According to ML-r2SCAN, manganese zinc tin germanide (Mn2Zn2SnGe) in #14 has a width of hyperbolic range of 0.000 eV.

At the ML-r2SCAN level, Mg2Ga5Zn in Pbam shows a width of hyperbolic range of 0.000 eV.

At the ML-r2SCAN level, the La-Y-Sc compound La3Y2Sc3 in #12 shows a width of hyperbolic range of 0.000 eV.

According to ML-r2SCAN, the Hf-Ir-Ga compound Hf4IrGa3 in #25 has a width of hyperbolic range of 0.000 eV.

According to ML-r2SCAN, La2CoSi in Amm2 has a width of hyperbolic range of 0.000 eV.

At the ML-r2SCAN level, MgYb2C in P63/mmc shows a width of hyperbolic range of 0.000 eV.

According to ML-r2SCAN, the Pd-Zr-In compound Pd2ZrIn in #99 has a width of hyperbolic range of 0.000 eV.

At the ML-r2SCAN level, scandium zirconium nitride (ScZr2N) in #44 shows a width of hyperbolic range of 0.000 eV.